# Neural-network predictions (not calculations)

| Crystal | Space group | Theory | C13 [GPa] |
|---|---|---|---|
| monoclinic La8Hf3As8Pt | Pm | ML-r²SCAN+rVV10 | 50 |
| TiPt6Zn | P4/mmm | ML-DFT (r2SCAN) | 201 |
| monoclinic SmIn5Ga3IO10 | P2_1 | ML-DFT (r2SCAN) | 55 |
| orthorhombic Ca2RhIrSn4 | Amm2 | ML-DFT (r2SCAN) | 45 |